| formula | method | result |
|---|---|---|
| cubic KBr(100) grown on ferroelectric orthorhombic HfO2(110) | ML-r2SCAN+rVV10 with HSE06 band edges | conduction band offset (KBr relative to HfO2) -0.47 eV |
| orthorhombic InS(100) grown on orthorhombic Bi2MoO6(100) | ML-r2SCAN+rVV10 with HSE06 band edges | conduction band offset (InS relative to Bi2MoO6) 0.05 eV |